# ML estimates for real and hypothetical materials (not first-principles results)

CoNbS2 (#62) / ML-DFT (r2SCAN) / bulk modulus B 109 GPa